K$_x$Ag$_{1-x}$NbO$_3$ (x = 0.5)/SrTi$_x$Ge$_{1-x}$O$_3$ (x = 0.25), (001) orientation, at the in-plane lattice constant of SrTi$_{0.25}$Ge$_{0.75}$O$_3$ by an ML model of a dielectric-dependent hybrid + SOC (remark: this method failed a lab check) -> VBM of K$_{0.5}$Ag$_{0.5}$NbO$_3$ relative to SrTi$_{0.25}$Ge$_{0.75}$O$_3$ 0.45 eV
β-AlIn0.25Ga0.75O3/β-Ga2O3 on β-Al0.75Ga1.25O3(−201) by an ML model of a dielectric-dependent hybrid + SOC (remark: this method failed a lab check) -> VBM of β-AlIn$_{0.25}$Ga$_{0.75}$O$_3$ relative to β-Ga$_2$O$_3$ -0.01 eV
SrSnO$_3$/SrSn$_x$Ti$_{1-x}$O$_3$ (x = 0.75), (001) orientation, at the in-plane lattice constant of Ba$_{0.5}$Pb$_{0.5}$HfO$_3$ by an ML model of a dielectric-dependent hybrid + SOC (remark: this method failed a lab check) -> VBM of SrSnO$_3$ relative to SrSn$_{0.75}$Ti$_{0.25}$O$_3$ -0.22 eV
CaSnO3/NaNbO3 on SrTiO3(001) by an ML model of a dielectric-dependent hybrid + SOC (remark: this method failed a lab check) -> VBM of CaSnO$_3$ relative to NaNbO$_3$ -0.63 eV
β-Ga$_2$O$_3$/β-(Al$_x$Ga$_{1-x}$)$_2$O$_3$ (x = 0.75), (001) orientation, at the in-plane lattice constant of β-Al$_{0.75}$In$_{0.5}$Ga$_{0.75}$O$_3$ by an ML model of a dielectric-dependent hybrid + SOC (remark: this method failed a lab check) -> VBM of β-Ga$_2$O$_3$ relative to β-Al$_{1.5}$Ga$_{0.5}$O$_3$ 0.29 eV
β-Al$_{1.25}$In$_{0.5}$Ga$_{0.25}$O$_3$/β-Al$_x$In$_{1-x}$GaO$_3$ (x = 0.5), ($\bar{2}$01) orientation, at the in-plane lattice constant of β-In$_{0.25}$Ga$_{1.75}$O$_3$ by an ML model of a dielectric-dependent hybrid + SOC (remark: this method failed a lab check) -> VBM of β-Al$_{1.25}$In$_{0.5}$Ga$_{0.25}$O$_3$ relative to β-Al$_{0.5}$In$_{0.5}$GaO$_3$ -0.33 eV
KTa$_x$Sb$_{1-x}$O$_3$ (x = 0.5)/LaScO$_3$, (001) orientation, at the in-plane lattice constant of KTaO$_3$ by an ML model of a dielectric-dependent hybrid + SOC (remark: this method failed a lab check) -> VBM of KTa$_{0.5}$Sb$_{0.5}$O$_3$ relative to LaScO$_3$ -0.51 eV
β-(Al$_x$In$_{1-x}$)$_2$O$_3$ (x = 0.75)/β-(Al$_x$Ga$_{1-x}$)$_2$O$_3$ (x = 0.75), (001) orientation, at the in-plane lattice constant of β-Al$_{0.5}$In$_{0.5}$GaO$_3$ by an ML model of a dielectric-dependent hybrid + SOC (remark: this method failed a lab check) -> VBM of β-Al$_{1.5}$In$_{0.5}$O$_3$ relative to β-Al$_{1.5}$Ga$_{0.5}$O$_3$ -0.01 eV
LaAl0.5Sc0.5O3/KTa0.25Nb0.75O3 on Ba0.5Pb0.5Zr0.5Ge0.5O3(001) by an ML model of a dielectric-dependent hybrid + SOC (remark: this method failed a lab check) -> VBM of LaAl$_{0.5}$Sc$_{0.5}$O$_3$ relative to KTa$_{0.25}$Nb$_{0.75}$O$_3$ -0.18 eV
β-(In$_x$Ga$_{1-x}$)$_2$O$_3$ (x = 0.125)/β-(Al$_x$Ga$_{1-x}$)$_2$O$_3$ (x = 0.75), ($\bar{2}$01) orientation, at the in-plane lattice constant of β-Al$_{0.5}$Ga$_{1.5}$O$_3$ by an ML model of a dielectric-dependent hybrid + SOC (remark: this method failed a lab check) -> VBM of β-In$_{0.25}$Ga$_{1.75}$O$_3$ relative to β-Al$_{1.5}$Ga$_{0.5}$O$_3$ 0.56 eV
CaTi$_x$Ge$_{1-x}$O$_3$ (x = 0.75)/CaZrO$_3$, (001) orientation, at the in-plane lattice constant of SrTiO$_3$ by an ML model of a dielectric-dependent hybrid + SOC (remark: this method failed a lab check) -> VBM of CaTi$_{0.75}$Ge$_{0.25}$O$_3$ relative to CaZrO$_3$ 0.40 eV
β-In0.5Ga1.5O3/β-Ga2O3 on β-Al0.5Ga1.5O3(001) by an ML model of a dielectric-dependent hybrid + SOC (remark: this method failed a lab check) -> VBM of β-In$_{0.5}$Ga$_{1.5}$O$_3$ relative to β-Ga$_2$O$_3$ 0.17 eV